These calculated values have been blurred a little, so none is exact

## quartz-type GeO2, nitrogen replacing an oxygen atom
approximate HSE06 results
remark: the host may rearrange around N_O(+2)
position of the +2/+1 level above the VBM: 1.03 eV

## hafnon (HfSiO4), nearest-neighbour pair of the N-on-O substitution and one Ti atom in place of a host Hf atom
approximate HSE06 results
ε(0/-1) referenced to the valence band edge: 2.05 eV

## bixbyite In2O3 (Ia-3), Ga replacing an In atom paired with a Zn atom occupying an In site
approximate HSE06 results
position of the 0/-1 level above the VBM: 0.79 eV

## bulk hexagonal BN, C on N's site next to a vacancy of N
approximate HSE06 results
remark: C_N–v_N(0) has rearranged away from the named sites
+1/0 ionization level above the VBM: 0.94 eV

## HfZrO4 (Pc), F_O-Ga_Hf pair, an ordered alloy
approximate HSE06 results
remark: the host may rearrange around F_O–Ga_Hf(-2)
E(0/-2) − E_VBM: 4.91 eV

## zinc-blende SiGe, As on Si's site next to interstitial H, an ordered alloy
approximate HSE06 results
remark: As_Si–H_i(0) can rearrange into a lower defect; As_Si–H_i can rearrange into a lower defect
(+2/0) level measured from the valence band maximum: 0.07 eV

## α-Al2O3, Mg_Al-N_O complex
approximate HSE06 results
E(+2/+1) − E_VBM: 1.02 eV

## cubic GaAs, vacancy on the As sublattice paired with In on the Ga sublattice at nearest-neighbour distance
approximate HSE06 results
+1/-1 level relative to the VBM: 0.75 eV

## monoclinic HfO2, complex of substitutional Mg on the Hf site and the S-on-O substitution at nearest-neighbour separation
approximate HSE06 results
thermodynamic +2/0 level above the valence band: 2.76 eV

## diamond (C), Mg substituting for C paired with S occupying one C site at nearest-neighbour distance
approximate HSE06 results
thermodynamic charge transition level (+1/0) from the valence band: 0.75 eV

## rutile SnO2 (P42/mnm), Ga on Sn's site next to Zn on Sn's site
approximate HSE06 results
remark: the host may rearrange around Ga_Sn–Zn_Sn(0); the host may rearrange around Ga_Sn–Zn_Sn(-1)
transition level above valence band (0/-1): 1.7 eV

## beta-Ga2O3, Be on Ga's site next to a vacancy of Ga
approximate HSE06 results
remark: Be_Ga–v_Ga(-4) may not be converged; Be_Ga–v_Ga can rearrange into a lower defect
ε(-3/-4) − E_V: 2.91 eV

## zircon-type ZrSiO4, substitutional La on the Zr site and Y at a site normally held by Zr on neighbouring sites
approximate HSE06 results
remark: a lower state of La_Zr–Y_Zr(+1) may be missing
energy of the +1/0 transition above the valence band top: 0.34 eV

## alpha-quartz SiO2, oxygen atom at an interstitial site beside a Ge_Si substitution
approximate HSE06 results
E(0/-1) − E_VBM: 3.77 eV

## diamond cubic Si (Fd-3m), one F atom in an interstitial position in the first coordination shell of Au on the Si sublattice
approximate HSE06 results
thermodynamic +2/+1 level above the valence band: -0.01 eV

## β-Si3N4, Al_Si-C_Si complex
approximate HSE06 results
-2/-3 charge-state transition energy above the VBM: 5.44 eV

## C-type Y2O3, nearest-neighbour pair of the O interstitial and one O atom in an interstitial position
approximate HSE06 results
0/-2 ionization level above the VBM: 1.78 eV

## 4H-SiC (P63mc), S at a site normally held by C and N occupying one C site side by side
approximate HSE06 results
transition level above valence band (+3/+2): 1.81 eV

## In0.5Ga0.5As, with In and Ga in alternate (001) planes (the real alloy is mostly random), first-neighbour pair formed by one Be atom in place of a host Ga atom and the V_Ga defect
approximate HSE06 results
remark: Be_Ga–v_Ga can rearrange into a lower defect
ε(-2/-3) − E_V: 0.61 eV

## zinc-blende InP (F-43m), first-neighbour pair formed by N at a site normally held by P and interstitial H
approximate HSE06 results
+1/0 level, VBM-referenced: 1 eV

## wurtzite GaN (P63mc), 1NN complex of a single Mg atom replacing Ga with the Cd_Ga substitutional defect
approximate HSE06 results
thermodynamic -1/-2 level above the valence band: 0.82 eV

## wurtzite AlN, As in place of one N atom
approximate HSE06 results
remark: As_N can rearrange into a lower defect; at or just beyond a band edge in HSE06
0/-1 ionization level above the VBM: 5.24 eV

## crystalline InGaZnO4, with Ga and Zn ordered in rows, Zn on Ga's site next to Zn on Ga's site
approximate HSE06 results
E(+1/0) − E_VBM: 0.23 eV

## bixbyite Sc2O3, interstitial H atom directly beside the Sc vacancy
approximate HSE06 results
remark: the host may rearrange around v_Sc–H_i(+2); the host may rearrange around v_Sc–H_i(+1)
thermodynamic charge transition level (+2/+1) from the valence band: 0.69 eV

## A-type La2O3, Si on La's site next to Zr on La's site
approximate HSE06 results
remark: the host may rearrange around Si_La–Zr_La(0); the host may rearrange around Si_La–Zr_La(-2)
ε(0/-2) above the valence band maximum: 4.98 eV

## 2H-WSe2, P on Se's site next to a vacancy of W
approximate HSE06 results
remark: P_Se–v_W(+1) can rearrange into a lower defect; P_Se–v_W(0) can rearrange into a lower defect; P_Se–v_W can rearrange into a lower defect
+1/0 ionization level above the VBM: -0.3 eV